ML estimates for materials that may not exist (not simulated directly):

1. Hf3ZrO8 (P-1), Hf interstitial (Hf_i): ML-DD-RSH-CAM (remark: further charges may be stable) E(1-/0) - E_VBM 5.96 eV
2. InGaS3 (Cmc21), F on S's site: ML-r2SCAN+rVV10 with HSE06 band edges (remark: further charges may be stable) E(1-/0) - E_VBM 2.37 eV